Compound & Space group & Functional & Predicted direct band gap [eV] \\
\hline
SnNb$_{2}$SbO$_{7}$F & Pc & ML-r2SCAN+rVV10 & 1.98 \\
Sr$_{5}$GeSbP & P2$_{1}$2$_{1}$2$_{1}$ & ML-r2SCAN+rVV10 & 0.96 \\
Cu2CdSiPd4 & Pbcm & ML-HSE & 0.69 \\
SnPd$_{2}$S$_{6}$O$_{6}$ & P2$_{1}$ & ML-r2SCAN+rVV10 & 1.37 \\